| crystal | symmetry | case | method | remark | result |
|---|---|---|---|---|---|
| largely disordered Zr₃Ca on top of a-Al₂O₃ | - | - | ML-r2SCAN | a learned potential made the glass; this method failed a lab check | effective work function 3.33 eV |
| (110)-oriented PGe surface | Pm3̄m, #221 | - | ML-r2SCAN | - | adsorption energy of H by r2SCAN -0.23 eV |
| Sr₂SiSe₂S₂ | C2, #5 | N substituting for S | ML-HSE06 | further charges may be stable | transition level above valence band (0/-1) 0.88 eV |
| Cu₂MgSiS₄ | Pmn2₁, #31 | Al substituting for Si, Δμ at the growth limit of lowest defect ΔH_f | ML-r2SCAN with HSE06 band edges | further charges may be stable | formation energy with Fermi level in mid gap -0.14 eV |
| amorphous Sr11Te61S28 | - | - | ML-r2SCAN+rVV10 | a learned potential made the glass | formation energy -0.19 eV/atom |
| film of Fe(110) on CeO₂(111) | - | - | ML-r2SCAN+rVV10 with HSE06 band edges | - | electron barrier 0.72 eV |
| LaMgBi₂IO₅ | C2, #5 | - | ML-r2SCAN | - | shear modulus 23.8 GPa |
| Sb₂SrSe | P2/c, #13 | - | ML-r2SCAN+rVV10 | - | estimated band gap 0.00 eV |
| Tb3YBe8Fe12 | R-3 | - | ML-r2SCAN | - | bulk modulus 105 GPa |
| tetragonal Ba₂OTe(001)/rhombohedral RbTmO₂(101̄4) interface | - | - | ML-r2SCAN+rVV10 | this method failed a lab check | work of separation 0.42 J/m² |
| Rh₂Ge | P6̄2m, #189 | - | ML-optB86b-vdW | - | formation energy -0.41 eV/atom |
| ArCd₄Hg₂Se₄S₄ | P4̄, #81 | temperature: 300 | ML-r2SCAN+rVV10 | - | mean lattice thermal conductivity with one isotope of each element at 300 K by the Boltzmann equation in r2SCAN 0.69 W/(m K) |
| Ce₃Bi₂S₃ | P4/nmm, #129 | - | ML-PBEsol | - | bulk modulus 67 GPa |
| cubic Cs₂TeCl₆(100)/monoclinic ZrSe₃(001) interface | - | - | ML-r2SCAN+rVV10 | this method failed a lab check | work of separation 0.17 J/m² |
| Fe20TiO32 | R32 | - | ML-HSE06 | - | estimated band gap 3.08 eV |
| Na5Sc5Se6S4 | P1 | P on Se's site | an ML model of the study of a defect (r2SCAN+rVV10, against HSE06's band edges, with one trapped carrier's self-interaction removed) | further charges may be stable | defect's formation energy in mid-gap, under the growth that favours it 0.88 eV |